Machine-learning estimates, not calculations

Calculations on TaN(10$\bar{1}$0) [P$\bar{6}$m2]/tetragonal RuO$_{2}$(110) with ML-predicted r²SCAN+rVV10 yield a work of separation of 2.21 J/m².